Machine-learning estimates, not calculations

We ran estimated DFT (r2SCAN) on As_{i} diffusion in orthorhombic YF3 (q = -1) and found that its migration barrier is 0.64 eV.

When N migration by the interstitial mechanism in AlAs (space group F-43m) (zinc-blende, charge +1) is calculated with ML-estimated hybrid DFT (HSE06), the migration barrier is 1.77 eV.

We ran estimated hybrid DFT (HSE06) on W_{i} diffusion in ordered crystalline InGaZnO4 (q = +1) and found that its migration barrier is 0.95 eV.

When Te migration by the vacancy mechanism in SiO2 (space group P3221) (α-quartz, on O's site, paired with a vacancy of O, charge 0) is calculated with ML-predicted DFT (r2SCAN), the migration barrier is 4.86 eV.

When Vac_{P}-mediated Si_{P} diffusion in GaP (q = -1) is calculated with estimated hybrid DFT (HSE06), the migration barrier is 2.76 eV.

We ran ML-DFT (r2SCAN) on Vac_{Ni}-mediated Bi_{Ni} diffusion in Ni and found that its migration barrier is 1.44 eV.

We ran surrogate DFT (r2SCAN) on Vac_{Ti}-mediated Lu_{Ti} diffusion in rutile TiO2 (q = -5) and found that its migration barrier is 2.17 eV.

When Vac_{F}-mediated Se_{F} diffusion in fluorite-type CaF2 (q = -2) is calculated with estimated hybrid DFT (HSE06), the migration barrier is 3.04 eV.

When Vac_{Sc}-mediated Ca_{Sc} diffusion in bixbyite Sc2O3 (q = -4) is calculated with ML-hybrid DFT (HSE06), the migration barrier is 2.61 eV.

When Vac_{C}-mediated Sc_{C} diffusion in 4H-SiC (q = +1) is calculated with surrogate hybrid DFT (HSE06), the migration barrier is 5.06 eV.

We ran ML-predicted hybrid DFT (HSE06) on Vac_{Be}-mediated Ba_{Be} diffusion in wurtzite BeO (q = -2) and found that its migration barrier is 2.56 eV.

When N migration by the interstitial mechanism in Y2O3 (space group Ia-3) (bixbyite, charge +1) is calculated with ML-predicted hybrid DFT (HSE06), the migration barrier is 1.79 eV.